Estimated by a model fitted to DFT

With ML-estimated HSE06, we obtain for Si interstitial with charge 0 in Cu2O [Pn-3m] (cuprite) an activation energy for migration of 0.7 eV.
Calculations on the C vacancy next to a Fe interstitial in C [Fd-3m] with estimated HSE06 yield a binding energy in the neutral charge state of 8.03 eV.
With estimated r2SCAN, we obtain for substitutional Re on the Ga sublattice diffusing with a Ga vacancy in the +1 charge state in Ga2O3 (β-phase) a migration energy of 2.97 eV.
Calculations on the P_Si-Mn_i complex in diamond cubic Si [Fd-3m] with estimated HSE06 yield a binding energy with pair and constituents neutral of 0.38 eV.
With ML-HSE06, we obtain for Re replacing a Ge atom next to a Sn atom occupying a Ge site in diamond-cubic Ge a binding energy (positive if they attract) (between neutral defects) of 0.09 eV.
Calculations on the nearest-neighbour configuration of Cd occupying one Si site and P on the C sublattice in 4H-SiC [P63mc] with ML-predicted HSE06 yield a binding energy (attraction positive) for Cd_Si(-2) + P_C(+1) → Cd_Si–P_C(-1) of 1.08 eV.
Calculations on the nearest-neighbour pair of a vacancy on the In sublattice and the Ti-on-In substitution in InGaZnO4 [P2/m] (an ordered alloy) with ML-estimated HSE06 yield a binding energy (positive if they attract) (Ti_In(+1) + v_In(0) → Ti_In–v_In(+1)) of 0.45 eV.
With ML-estimated HSE06, we obtain for Na on Ce's site next to Si on Ce's site in cubic CeO2 (remark: shallow levels aren't counted) a transition level above valence band (-1/-3) of 1.46 eV.